Machine-learning estimates (not first-principles results):

SnCr₄Se₄S₄ in F-43m by ML-DFT-r2SCAN => mean electron mass 0.257 electron masses
BaMgSiTe₄ in P2₁/m by ML-r2SCAN+rVV10 => hole mass 0.58 m_e